At the ML-PBEsol with spin–orbit coupling level, Ca$_2$CuGe$_2$Pt (space group #187) shows an electron-phonon resistivity at 300 K of 24.0 uOhm cm. According to ML-HSE06, SnNiCo$_4$Nd$_3$O$_{14}$ (space group #33) (remark: 4f levels left out) has a predicted energy gap of 1.47 eV. At the ML-r2SCAN+rVV10 with HSE06 band edges level, Cmcm InPO4(011) on F-43m BeS(110) shows a valence band offset (film relative to the substrate) of -1.67 eV. At the ML-r2SCAN on a learned potential's paths level, Na vacancy hopping in Nb$_7$TaLiNa$_7$O$_{24}$ (space group #161) (ion charge: 1, path: the easiest) shows an activation barrier for hopping of 1.12 eV.